crystal, symmetry, case, theory, remark, result
Ba0.5Ca0.5TiO3–Ba0.5Ca0.5HfO3 heterointerface on SrTiO3(001), -, -, an ML model of a dielectric-dependent hybrid + SOC, this method failed a lab check, conduction-band edge of the second layer above that of the first layer 2.0 eV
LaMoN3, Ama2, -, ML-r2SCAN, -, K_0 126 GPa
Y3ScV4Si4, P-31m, -, "ML-r2SCAN, quasi-harmonic to first order", -, mean linear thermal expansion coefficient at room temperature from r2SCAN 9 ppm/K
(11-3)-oriented Ag2ZnAl2 surface, C2/c, -, ML-r2SCAN, -, electron work function 4.4 eV
NaAg5Br6, P3m1, -, ML-DD-RSH-CAM with spin-orbit coupling, -, estimated E_g 3.8 eV
In0.6Ge0.35Sn0.05O1.7 glass, -, -, ML-r2SCAN+rVV10, a learned potential made the glass, modulus of elasticity 98 GPa
film of crystalline RuW on a-ZrO2, -, -, ML-r2SCAN, a learned potential made the glass; this method failed a lab check, "effective gate work function φ_m,eff 4.1 eV"
CuAu2TaTe4, P42/n, at 300 K, ML-r2SCAN, -, lattice contribution to thermal conductivity in the isotopically pure limit 1.2 W/m-K
Al(111)/LaPO4(010) interface, -, -, ML-r2SCAN+rVV10 with HSE06 band edges, -, E_c − E_F at the interface 2.8 eV
ZnCN2, I-42d, Cu on Zn's site, ML-DD-RSH-CAM, further charges may be stable, ε(+/0) − E_v 1.1 eV
Sb2Te6O21, P-1, "O vacancy defect, growth conditions giving the lowest defect formation energy", ML-r2SCAN+rVV10 with HSE06 band edges, further charges may be stable, formation energy for E_F in the middle of the band gap 0.9 eV
KYCuCl6, P-31c, -, ML-r2SCAN+rVV10, -, average electron effective mass 18 m_e
LiLa2RuO6, P21/c, -, ML-r2SCAN, -, G-modulus 59 GPa
CdTe–HgMgTe (Hg content 43.75%) heterointerface on InSb(110), -, -, ML-HSE06 + SOC, this method failed a lab check, conduction-band edge of the second layer above that of the first layer -0.1 eV
W0.7Zr0.17Ti0.13O2.7 glass, -, -, ML-r2SCAN+rVV10, a learned potential made the glass, ΔE_form -2.5 eV atom⁻¹
Mg2TaN3, C2/c, "Mg and Ta on each other's sites, charge: 0", ML-r2SCAN, -, antisite pair formation energy (nearby sites) 1.7 eV
Cu2SnTe3(010) on a Sr4P2O(001) substrate, -, -, ML-r2SCAN+rVV10 with HSE06 band edges, this method failed a lab check, E_c − E_F at the interface 1.2 eV
TiN(001)/Sc2Si2O7(110) interface, -, -, ML-r2SCAN+rVV10 with HSE06 band edges, -, E_c − E_F at the interface 1.3 eV
ordered Al0.5In0.5Sb3, P6_3/mcm, -, ML-r2SCAN, -, average linear thermal expansion coefficient at room temperature 14 ppm/K
a-Nd2Pd2O5 on a Si substrate, -, -, ML-r2SCAN with hybrid band edges, a learned potential made the glass; this method failed a lab check; 4f levels left out, conduction-band edge of the insulator above that of the semiconductor 0.6 eV
Nb0.07Si0.87B0.06 glass, -, -, ML-r2SCAN, a learned potential made the glass; the modulus is about 15% above a fully relaxed glass's, modulus of elasticity 106 GPa
Li3Al3Ge, Immm, -, "ML-r2SCAN, from the Fermi surface", -, average Drude plasma frequency 4.4 eV
Li2CdSiS4, Pmn2_1, S vacancy defect, ML-HSE06, further charges may be stable, acceptor ionization energy (0/−) 3.5 eV
Al0.6La0.19Sr0.1Bi0.11O1.45 glass, -, -, ML-r2SCAN, a learned potential made the glass, ε(0) 14